Al–Zr–S glass (30 at.% Al, 16 at.% Zr and 54 at.% S) | ML-r2SCAN with HSE06's shift (remark: a learned potential made the glass; this method failed a lab check) | estimated Tauc optical gap 2.7 eV
a-Sr–Ti–O–N (23.7 at.% Sr, 19.4 at.% Ti, 45.5 at.% O and 11.4 at.% N) | ML-r2SCAN with HSE06's shift (remark: a learned potential made the glass; this method failed a lab check) | estimated Tauc optical gap 3.8 eV
a-Sc–Hf–Si–O (21 at.% Sc, 8.1 at.% Hf, 7.7 at.% Si and 63.2 at.% O) | ML-r2SCAN with HSE06's shift (remark: a learned potential made the glass; this method failed a lab check) | estimated Tauc optical gap 5.7 eV
a-Ti–Hf–Al–O (13 at.% Ti, 11.6 at.% Hf, 10.5 at.% Al and 64.9 at.% O) | ML-r2SCAN with HSE06's shift (remark: a learned potential made the glass; this method failed a lab check) | estimated Tauc optical gap 4.3 eV
a-SiAsS (atomic ratio Si:As:S = 10:24:66) | ML-r2SCAN with HSE06's shift (remark: a learned potential made the glass; this method failed a lab check) | estimated Tauc optical gap 2.3 eV
a-Sn–Al–In–O (18.8 at.% Sn, 15.9 at.% Al, 1.4 at.% In and 63.8 at.% O) | ML-r2SCAN with HSE06's shift (remark: a learned potential made the glass; this method failed a lab check) | estimated Tauc optical gap 3.0 eV
a-Te–Ga–Ti–Pb–O (14 at.% Te, 10 at.% Ga, 7 at.% Ti, 5.9 at.% Pb and 63 at.% O) | ML-r2SCAN with HSE06's shift (remark: a learned potential made the glass; this method failed a lab check) | estimated Tauc optical gap 3.7 eV
a-LaAgSiSe (atomic ratio La:Ag:Si:Se = 28:25:39:8) | ML-r2SCAN with HSE06's shift (remark: a learned potential made the glass; this method failed a lab check) | estimated Tauc optical gap 1.9 eV
amorphous Hf47Ni27B26 oxynitride with 29% N | ML-r2SCAN with HSE06's shift (remark: a learned potential made the glass; this method failed a lab check) | estimated Tauc optical gap 3.7 eV
a-Li–Si–Hf–B–O–N (16.8 at.% Li, 16.8 at.% Si, 10.3 at.% Hf, 2.8 at.% B, 26.7 at.% O and 26.7 at.% N) | ML-r2SCAN with HSE06's shift (remark: a learned potential made the glass; this method failed a lab check) | estimated Tauc optical gap 4.1 eV
a-SiTeSe (atomic ratio Si:Te:Se = 25:68:7) | ML-r2SCAN with HSE06's shift (remark: a learned potential made the glass; this method failed a lab check) | estimated Tauc optical gap 1.0 eV
a-Si–P–W–O (10.7 at.% Si, 10.4 at.% P, 7.8 at.% W and 71 at.% O) | ML-r2SCAN with HSE06's shift (remark: a learned potential made the glass; this method failed a lab check) | estimated Tauc optical gap 4.3 eV
amorphous Zr88Nb7Ta5 oxide | ML-r2SCAN with HSE06's shift (remark: a learned potential made the glass; this method failed a lab check) | estimated Tauc optical gap 4.7 eV
a-Si–P–Al–O (26.4 at.% Si, 4.3 at.% P, 2.3 at.% Al and 67 at.% O) | ML-r2SCAN with HSE06's shift (remark: a learned potential made the glass; this method failed a lab check) | estimated Tauc optical gap 7.7 eV
amorphous Ti84Zr16 oxynitride with 67% N | ML-r2SCAN with HSE06's shift (remark: a learned potential made the glass; this method failed a lab check) | estimated Tauc optical gap 2.8 eV
a-Ti–Te–Hf–O (18.3 at.% Ti, 10 at.% Te, 5 at.% Hf and 66.7 at.% O) | ML-r2SCAN with HSE06's shift (remark: a learned potential made the glass; this method failed a lab check) | estimated Tauc optical gap 3.8 eV
amorphous Ti87Ni13 oxide | ML-r2SCAN with HSE06's shift (remark: a learned potential made the glass; this method failed a lab check) | estimated Tauc optical gap 3.9 eV
amorphous Al51Zr39Ta10 oxide | ML-r2SCAN with HSE06's shift (remark: a learned potential made the glass; this method failed a lab check) | estimated Tauc optical gap 5.2 eV
amorphous Ti37Si32Hf31 oxide | ML-r2SCAN with HSE06's shift (remark: a learned potential made the glass; this method failed a lab check) | estimated Tauc optical gap 4.4 eV
amorphous As4P9Se87 | ML-r2SCAN with HSE06's shift (remark: a learned potential made the glass; this method failed a lab check) | estimated Tauc optical gap 1.5 eV
amorphous Ti50La35Fe15 oxide | ML-r2SCAN with HSE06's shift (remark: a learned potential made the glass; this method failed a lab check) | estimated Tauc optical gap 4.3 eV
a-SiSbSe (atomic ratio Si:Sb:Se = 15:59:26) | ML-r2SCAN with HSE06's shift (remark: a learned potential made the glass; this method failed a lab check) | estimated Tauc optical gap 0.4 eV
a-Mg–Sn–O (28.2 at.% Mg, 14.5 at.% Sn and 57.3 at.% O) | ML-r2SCAN with HSE06's shift (remark: a learned potential made the glass; this method failed a lab check) | estimated Tauc optical gap 3.2 eV
amorphous Al61Ba39 oxynitride with 19% N | ML-r2SCAN with HSE06's shift (remark: a learned potential made the glass; this method failed a lab check) | estimated Tauc optical gap 3.9 eV
amorphous Si33Mg29Ti20B18 oxynitride with 60% N | ML-r2SCAN with HSE06's shift (remark: a learned potential made the glass; this method failed a lab check) | estimated Tauc optical gap 3.4 eV
a-Bi–Y–O (31.2 at.% Bi, 8.8 at.% Y and 60 at.% O) | ML-r2SCAN with HSE06's shift (remark: a learned potential made the glass; this method failed a lab check) | estimated Tauc optical gap 3.1 eV
a-GeTeSe (atomic ratio Ge:Te:Se = 25:28:47) | ML-r2SCAN with HSE06's shift (remark: a learned potential made the glass; this method failed a lab check) | estimated Tauc optical gap 1.1 eV
amorphous Ni60Al31Hf9 oxynitride with 19% N | ML-r2SCAN with HSE06's shift (remark: a learned potential made the glass; this method failed a lab check) | estimated Tauc optical gap 3.7 eV
amorphous S64Ta32Mo4 oxide | ML-r2SCAN with HSE06's shift (remark: a learned potential made the glass; this method failed a lab check) | estimated Tauc optical gap 4.4 eV
a-P–Al–Na–O (14.4 at.% P, 14.1 at.% Al, 9.5 at.% Na and 62 at.% O) | ML-r2SCAN with HSE06's shift (remark: a learned potential made the glass; this method failed a lab check) | estimated Tauc optical gap 6.6 eV
a-Al–Si–O–N (27.5 at.% Al, 14.1 at.% Si, 36.2 at.% O and 22.2 at.% N) | ML-r2SCAN with HSE06's shift (remark: a learned potential made the glass; this method failed a lab check) | estimated Tauc optical gap 5.0 eV
a-Al–La–Nb–O (20.6 at.% Al, 10.5 at.% La, 6.4 at.% Nb and 62.5 at.% O) | ML-r2SCAN with HSE06's shift (remark: a learned potential made the glass; this method failed a lab check) | estimated Tauc optical gap 4.7 eV